Neural-network predictions for materials that may not exist (not calculations):

compound; space group; functional; cohesive energy per atom with spin-orbit coupling (SOC) [eV/atom]
rhombohedral NaSi2(AsO4)3; #167; ML-r²SCAN; 4.88
HgO; Pmn21; ML-r2SCAN+rVV10; 2.24